Surrogate-model predictions

Crystal; Symmetry; System; Theory; Remark; (1+/1-) transition level below the conduction band [eV]
HfO2; Pca21; complex of a substitutional Se impurity at the O site and a substitutional Lu impurity at the Hf site; ML-predicted HSE06; shallow levels aren't counted; 4.06